These notes report only estimates from a machine-learned model of what the named methods would give, not calculations or measurements. Some random noise has been added.

ML-HSE06 hybrid DFT predicts the binding energy Eb for neutral pair from neutral constituents (positive = bound) for the C-Ti pair (C(O)–Ti(Al)) in alpha-Al2O3 to be 5.03 eV.
As for an interstitial tantalum atom in the interfacial region of Hf5Si3/Si(111) (remark: an idealized interface), the interfacial segregation energy (energy at the preferred interface site, taking the semiconductor interior as zero) with ML-r2SCAN meta-GGA comes out at -3.34 eV.
This section concerns the Fe_i–Cu_i center in α-Ge, whose binding energy (positive if they attract) (between neutral defects) in ML-HSE06 hybrid DFT is about 0.8 eV.
In this work, the dopant segregation energy (best interface site relative to the semiconductor interior, negative if the interface is preferred) for carbon substituting for Ge at the boundary between Ge(111) and a film of Y5Ge3 (remark: an idealized interface) at the ML-r2SCAN meta-GGA level is about -0.6 eV.
Turning to an interstitial scandium atom at the interface of ScB2 (relaxed from COD 1510831) on SiGe(001) (remark: an idealized interface), the ML-r2SCAN meta-GGA segregation energy (energy change on moving the dopant from inside the semiconductor to its most stable interface site) amounts to -1.8 eV.
The entry for a substitutional Sb impurity adjacent to interstitial Ag in diamond cubic Si records the ML-HSE06 hybrid DFT pairing energy (neutral defects, positive means attraction) as -0.4 eV.
Next is the Ta(110)/SrF2(111) boundary decorated with chromium at a coverage of 0.80 ML (remark: this method failed a lab check: a work of adhesion's change between two substrates), where ML-r2SCAN+rVV10 puts the relaxed adhesion energy (work per area to split the interface, minimized over which surface keeps the impurity) at 0.95 J/m^2.
